Estimated by a model fitted to DFT

Pm-3m HfIr3(100) on Pm-3m BaSnO3(100) by ML-r2SCAN+rVV10 (remark: this method failed a lab check: work of separation) => work of separation (WoS) 2.72 J/m^2
Ibam V6Si5(010) on P63mc MgTe(10-10) by ML-r2SCAN+rVV10 (remark: this method failed a lab check: work of separation) => work of separation (WoS) 1.3 J/m^2
CuAlSe₂(110) (I4̄2d)/La₂Zr₂O₇(110) (Fd3̄m) by ML-r2SCAN+rVV10 => work of separation (WoS) 0.91 J/m^2
SrHg(100) (Pm3̄m)/Nb₅B₆(010) (Cmmm) by ML-r2SCAN+rVV10 => work of separation (WoS) 2.43 J/m^2